crystal & symmetry & functional & result \\
\hline
Mg$_{3}$CuPt$_{2}$Sr$_{3}$ & #189 & ML-DFT-r2SCAN & interband ε2 (5 eV) 3.07 \\
NaLi2Pb3 & P6/mmm & ML-DFT-r2SCAN & Debye temperature 139 K \\